Rough figures, taken from calculations and perturbed at random.

Estimated conduction band discontinuity ΔE_c (positive if higher in the second layer) for K₀.₅Ag₀.₅NbO₃/LaAl₀.₇₅In₀.₂₅O₃ on a (001) K₀.₅Ag₀.₅NbO₃ substrate (remark: this method failed a lab check: barrier for electrons) (approximate dielectric-dependent hybrid + SOC): 3.22 eV.
[approximate HSE06 + SOC] The conduction band discontinuity ΔE_c (positive if higher in the second layer) for GaN/In₀.₁₈₇₅Al₀.₅Ga₀.₃₁₂₅N on a (0001) GaN substrate is -0.05 eV.
For β-Ga₂O₃/β-Al₀.₅In₀.₂₅Ga₁.₂₅O₃ on a (001) β-Al₀.₅In₀.₂₅Ga₁.₂₅O₃ substrate, the conduction band discontinuity ΔE_c (positive if higher in the second layer) at the approximate dielectric-dependent hybrid + SOC level of theory is about 0.2 eV.
Approximate dielectric-dependent hybrid + SOC puts the conduction band discontinuity ΔE_c (positive if higher in the second layer) for β-AlGaO₃/β-AlIn₀.₂₅Ga₀.₇₅O₃ on a (010) β-Al₀.₅Ga₁.₅O₃ substrate at about -0.36 eV.
With the approximate HSE06 + SOC functional, the conduction band discontinuity ΔE_c (positive if higher in the second layer) for In0.125Al0.875As/Al0.5625Ga0.4375As0.9375Sb0.0625 on GaAs(001) works out to -0.2 eV.
In the case of InAs/InAs₀.₃₁₂₅P₀.₆₈₇₅ on a (001) GaSb substrate, the conduction band discontinuity ΔE_c (positive if higher in the second layer) from approximate HSE06 + SOC is about 0.14 eV.
The approximate HSE06 + SOC result for the conduction band discontinuity ΔE_c (positive if higher in the second layer) of Si0.15625Ge0.78125Sn0.0625/Ge on Ge(001) is about -0.10 eV.
For reference, the approximate HSE06 + SOC conduction band discontinuity ΔE_c (positive if higher in the second layer) for InAs₀.₄₃₇₅P₀.₅₆₂₅/In₀.₈₁₂₅Ga₀.₁₈₇₅As₀.₃₁₂₅P₀.₆₈₇₅ on a (001) InAs₀.₁₈₇₅P₀.₈₁₂₅ substrate is about -0.04 eV.
